Calculated results with some random noise added

approximate DFT-r2SCAN predicts that interstitial Ca diffusion in monoclinic HfO2 (P21/c, no. 14) (monoclinic, charge state +2) has a migration barrier in the (-1 0 2) plane of 2.24 eV.
approximate DFT-r2SCAN predicts that interstitial Au diffusion in cubic In2O3 (Ia-3, no. 206) (bixbyite, charge state +3) has a migration barrier in all three dimensions of 1.48 eV.